ML estimates (not simulated directly):

Within ML-r²SCAN with HSE06 band edges, AuCu on c-BN(110) (remark: this method failed a lab check) is found to have an electron barrier of 2.5 eV. Within ML-r²SCAN with HSE06 band edges, the Si(110)/Zr$_5$Te$_4$ interface, with Ga segregated at the interface (remark: this method failed a lab check) is found to have an electron barrier of 0.5 eV. TaSn2 on O-terminated diamond(001) was studied in ML-r²SCAN with HSE06 band edges (remark: this method failed a lab check), where its electron barrier equals 3.2 eV. Within ML-r²SCAN with HSE06 band edges, the ZnO(0001)/ZrSi$_2$ interface (remark: this method failed a lab check) is found to have an electron barrier of -0.8 eV.